Estimates from a network trained on simulations for possibly hypothetical materials

We ran ML-r²SCAN with HSE06's shift on amorphous HfO₂-ZrO₂-Al₂O₃-Sc₂O₃ (molar ratio 47.4:37:9.2:6.4) (remark: a learned potential made the glass; this method failed a lab check) and found that its estimated Tauc gap is 5.33 eV.
We ran ML-r²SCAN with HSE06's shift on amorphous Ga82Hf18 oxide (remark: a learned potential made the glass; this method failed a lab check) and found that its estimated Tauc gap is 3.91 eV.
We ran ML-r²SCAN with HSE06's shift on amorphous La₀.₅₅Ge₀.₄₅O₀.₆₉N₀.₆₉ (remark: a learned potential made the glass; this method failed a lab check) and found that its estimated Tauc gap is 3.18 eV.
We ran ML-r²SCAN with HSE06's shift on amorphous Ta69P31 oxide (remark: a learned potential made the glass; this method failed a lab check) and found that its estimated Tauc gap is 4.73 eV.
When amorphous SiO₂-Nb₂O₅-BaO (molar ratio 52.6:17:30.4) is calculated with ML-r²SCAN with HSE06's shift (remark: a learned potential made the glass; this method failed a lab check), the estimated Tauc gap is 4.69 eV.
When amorphous SiO₂-Al₂O₃-TiO₂-ZrO₂ (molar ratio 53.1:13:16.9:16.9) is calculated with ML-r²SCAN with HSE06's shift (remark: a learned potential made the glass; this method failed a lab check), the estimated Tauc gap is 4.58 eV.
We ran ML-r²SCAN with HSE06's shift on amorphous Ga6In6Te52S36 (remark: a learned potential made the glass; this method failed a lab check) and found that its estimated Tauc gap is 0.65 eV.
We ran ML-r²SCAN with HSE06's shift on amorphous Te₉₄S₃Sr₃ (remark: a learned potential made the glass; this method failed a lab check) and found that its estimated Tauc gap is 0.49 eV.
We ran ML-r²SCAN with HSE06's shift on amorphous Nb₂O₅-ZrO₂-BaO-TiO₂ (molar ratio 19:32.1:25:23.8) (remark: a learned potential made the glass; this method failed a lab check) and found that its estimated Tauc gap is 4.46 eV.
When amorphous Ge₄₁In₂₃Te₂₃S₁₃ is calculated with ML-r²SCAN with HSE06's shift (remark: a learned potential made the glass; this method failed a lab check), the estimated Tauc gap is 0.31 eV.
When amorphous Ge34Se44Al22 is calculated with ML-r²SCAN with HSE06's shift (remark: a learned potential made the glass; this method failed a lab check), the estimated Tauc gap is 1.23 eV.
We ran ML-r²SCAN with HSE06's shift on amorphous Sn₅₁S₃₈Te₁₁ (remark: a learned potential made the glass; this method failed a lab check) and found that its estimated Tauc gap is 0.65 eV.
We ran ML-r²SCAN with HSE06's shift on amorphous B₂O₃-TiO₂-Al₂O₃-Bi₂O₃ (molar ratio 38.3:43.8:10.2:7.8) (remark: a learned potential made the glass; this method failed a lab check) and found that its estimated Tauc gap is 4.21 eV.
When amorphous Te₄₉Si₃₄Ge₉Se₈ is calculated with ML-r²SCAN with HSE06's shift (remark: a learned potential made the glass; this method failed a lab check), the estimated Tauc gap is 1.16 eV.
We ran ML-r²SCAN with HSE06's shift on amorphous TeO₂-ZnO-MgO (molar ratio 47:41:12) (remark: a learned potential made the glass; this method failed a lab check) and found that its estimated Tauc gap is 3.67 eV.
When amorphous Ta₂O₅-HfO₂-SiO₂ (molar ratio 37:31.5:31.5) is calculated with ML-r²SCAN with HSE06's shift (remark: a learned potential made the glass; this method failed a lab check), the estimated Tauc gap is 4.94 eV.